ML-r2SCAN with HSE06's shift predicts that amorphous Si22.3Ca17B4.4O32.7N23.7 (remark: a learned potential made the glass; this method failed a lab check) has a predicted Tauc gap of 5.02 eV. ML-r2SCAN with HSE06's shift gives amorphous GeAsSe (atomic ratio Ge:As:Se = 6:28:66) (remark: a learned potential made the glass; this method failed a lab check) a predicted Tauc gap of 1.64 eV. ML-r2SCAN with HSE06's shift predicts that amorphous La21.5Hf12.3Ba4.6O61.5 (remark: a learned potential made the glass; this method failed a lab check) has a predicted Tauc gap of 5.18 eV. ML-r2SCAN with HSE06's shift predicts that amorphous B27.4Al15.4O42.9N14.3 (remark: a learned potential made the glass; this method failed a lab check) has a predicted Tauc gap of 5.48 eV. ML-r2SCAN with HSE06's shift predicts that amorphous Hf18.6Y11.2Al2.5Ta2.8O64.9 (remark: a learned potential made the glass; this method failed a lab check) has a predicted Tauc gap of 5.25 eV. ML-r2SCAN with HSE06's shift predicts that amorphous Ta16.5Al12.6La2.3Si1.7O66.9 (remark: a learned potential made the glass; this method failed a lab check) has a predicted Tauc gap of 4.95 eV. ML-r2SCAN with HSE06's shift gives amorphous TiGeSe (atomic ratio Ti:Ge:Se = 53:9:38) (remark: a learned potential made the glass; this method failed a lab check) a predicted Tauc gap of 2.51 eV. ML-r2SCAN with HSE06's shift predicts that amorphous Ta16.9In16.3O66.8 (remark: a learned potential made the glass; this method failed a lab check) has a predicted Tauc gap of 4.17 eV. ML-r2SCAN with HSE06's shift predicts that amorphous YTeSe (atomic ratio Y:Te:Se = 23:12:65) (remark: a learned potential made the glass; this method failed a lab check) has a predicted Tauc gap of 1.48 eV. ML-r2SCAN with HSE06's shift predicts that amorphous Si52Y17Mg17Ba14 oxynitride with 18% N (remark: a learned potential made the glass; this method failed a lab check) has a predicted Tauc gap of 5.10 eV. ML-r2SCAN with HSE06's shift predicts that amorphous AsTeS (atomic ratio As:Te:S = 46:46:8) (remark: a learned potential made the glass; this method failed a lab check) has a predicted Tauc gap of 0.75 eV. ML-r2SCAN with HSE06's shift gives amorphous Ti22S54Se24 (remark: a learned potential made the glass; this method failed a lab check) a predicted Tauc gap of 1.59 eV. ML-r2SCAN with HSE06's shift predicts that amorphous InSiSbTe (atomic ratio In:Si:Sb:Te = 17:22:8:53) (remark: a learned potential made the glass; this method failed a lab check) has a predicted Tauc gap of 0.97 eV. ML-r2SCAN with HSE06's shift gives amorphous Hf55Zn45 oxide (remark: a learned potential made the glass; this method failed a lab check) a predicted Tauc gap of 4.54 eV. ML-r2SCAN with HSE06's shift predicts that amorphous Si15.8Al10.9Zr8.4O64.9 (remark: a learned potential made the glass; this method failed a lab check) has a predicted Tauc gap of 5.69 eV. ML-r2SCAN with HSE06's shift predicts that amorphous Al69Sr18Zn13 oxide (remark: a learned potential made the glass; this method failed a lab check) has a predicted Tauc gap of 4.65 eV. ML-r2SCAN with HSE06's shift predicts that amorphous SbSeS (atomic ratio Sb:Se:S = 21:25:54) (remark: a learned potential made the glass; this method failed a lab check) has a predicted Tauc gap of 1.57 eV. ML-r2SCAN with HSE06's shift predicts that amorphous Al14.5Si13.8Y8.9O62.8 (remark: a learned potential made the glass; this method failed a lab check) has a predicted Tauc gap of 6.33 eV. ML-r2SCAN with HSE06's shift predicts that amorphous Zr10Sb5Si85 (remark: a learned potential made the glass; this method failed a lab check) has a predicted Tauc gap of 1.41 eV. ML-r2SCAN with HSE06's shift gives amorphous GeTeSe (atomic ratio Ge:Te:Se = 18:39:43) (remark: a learned potential made the glass; this method failed a lab check) a predicted Tauc gap of 1.00 eV. ML-r2SCAN with HSE06's shift gives amorphous Zr71Al29 oxide (remark: a learned potential made the glass; this method failed a lab check) a predicted Tauc gap of 5.23 eV. ML-r2SCAN with HSE06's shift predicts that amorphous Si27.9La6.5O65.6 (remark: a learned potential made the glass; this method failed a lab check) has a predicted Tauc gap of 6.58 eV. ML-r2SCAN with HSE06's shift gives amorphous Ti39Nb25Si19W17 oxide (remark: a learned potential made the glass; this method failed a lab check) a predicted Tauc gap of 4.15 eV. ML-r2SCAN with HSE06's shift predicts that amorphous Si49Co42Al9 oxide (remark: a learned potential made the glass; this method failed a lab check) has a predicted Tauc gap of 4.33 eV. ML-r2SCAN with HSE06's shift gives amorphous BiTeS (atomic ratio Bi:Te:S = 4:89:7) (remark: a learned potential made the glass; this method failed a lab check) a predicted Tauc gap of 0.50 eV. ML-r2SCAN with HSE06's shift predicts that amorphous Al94Sn6 oxide (remark: a learned potential made the glass; this method failed a lab check) has a predicted Tauc gap of 4.62 eV. ML-r2SCAN with HSE06's shift predicts that amorphous Hf23.4Al6.9Ti4.1O65.5 (remark: a learned potential made the glass; this method failed a lab check) has a predicted Tauc gap of 4.34 eV. ML-r2SCAN with HSE06's shift gives amorphous Si28.3Sr7.5O64.2 (remark: a learned potential made the glass; this method failed a lab check) a predicted Tauc gap of 6.55 eV. ML-r2SCAN with HSE06's shift gives amorphous Pb25.7La19.4O54.9 (remark: a learned potential made the glass; this method failed a lab check) a predicted Tauc gap of 2.62 eV. ML-r2SCAN with HSE06's shift predicts that amorphous Al18.6Zr10.4Ta4.1Pb4.1O62.9 (remark: a learned potential made the glass; this method failed a lab check) has a predicted Tauc gap of 4.67 eV. ML-r2SCAN with HSE06's shift gives amorphous InSiSe (atomic ratio In:Si:Se = 26:28:46) (remark: a learned potential made the glass; this method failed a lab check) a predicted Tauc gap of 1.10 eV. ML-r2SCAN with HSE06's shift predicts that amorphous GeSeO (atomic ratio Ge:Se:O = 3:38:59) (remark: a learned potential made the glass; this method failed a lab check) has a predicted Tauc gap of 3.42 eV.